{"compound": "Fm-3m K2O(111) on a Fd-3m Si(100) substrate", "method": "ML-r2SCAN+rVV10 with HSE06 band edges", "CBO (K2O − Si) [eV]": 1.8}